Rough figures, taken from calculations and perturbed at random.

Using approximate HSE06, we find that the highest TS energy among impurity hops for diffusion of the Cl_O-v_O complex in bixbyite scandium oxide (Ia-3, No. 206, q = +1) (remark: At the lowest form or the saddle a carrier is only weakly bound, and spreads over much of the supercell) is about 2.0 eV.
For diffusion of the Al_B-v_B complex in zinc-blende boron nitride (F-43m, No. 216, q = -3), approximate HSE06 gives the highest TS energy among impurity hops as about 0.60 eV.
The highest TS energy among impurity hops for diffusion of the W_Co-v_Co complex in fluorite-type cobalt disilicide (Fm-3m, No. 225), according to approximate r2SCAN, is about 2.9 eV.
Modelling In migration by the vacancy mechanism in Ni (Fm-3m, fcc, on Ni's site, paired with a vacancy of Ni) with approximate r2SCAN, one finds that the highest TS energy among impurity hops is 0.1 eV.
Property: highest TS energy among impurity hops; system: diffusion of the As_Si-v_Si complex in Si (silicon) (q = 0, unpaired electrons: 1); approximate HSE06 value: 1.3 eV.
In this work, the highest TS energy among impurity hops for Al migration by the vacancy mechanism in TaC (Fm-3m, rock-salt, on Ta's site, paired with a vacancy of Ta) (remark: The lowest form has the vacancy as far from the guest as the definition allows, so they may repel, and be kept together only by the definition) at the approximate r2SCAN level is 2.27 eV.
With the approximate HSE06 functional, the highest TS energy among impurity hops for diffusion of the Fe_Al-v_Al complex in θ-alumina (C2/m, No. 12, q = -3, unpaired electrons: 5) works out to about 1.6 eV.
For diffusion of the S_Si-v_Si complex in 3C-silicon carbide (F-43m, No. 216, q = +1, unpaired electrons: 1), the highest TS energy among impurity hops at the approximate HSE06 level of theory is about 1.28 eV.
